Estimates for ideal, clean interfaces

compound, method, work of separation [J/m^2]
tetragonal HfO2 (101)/hexagonal CaAgAs (0001) interface, ML-predicted r²SCAN+rVV10, 0.96
tetragonal HgI2 (001)/hexagonal Na3Sb (0001) interface, ML-predicted r²SCAN+rVV10, 0.63